Estimates, from a fitted model

Columns: ML-estimated Debye temperature [kelvins]; ML-estimated formation enthalpy [eV atom⁻¹]; ML-estimated heat conductivity [W/(m K)]; ML-estimated bulk modulus [GPa]
Zn8Ni5, 375 -0.25 85 124
orthorhombic Re3Ge6.73Ga0.27 (#63), 428 -0.05 12.8 173
Li3Cu2AsO6, 464 -1.67 3.60 73
ZrNi4Sn, 355 -0.44 8.4 171
BeSnMoAs4, 268 -0.18 4.21 61
NiSn2 (Cmcm), 245 -0.24 48.8 96
CeCuTi, 201 -0.14 4.71 60
Li2Na3Si, 316 -0.15 6.2 18.0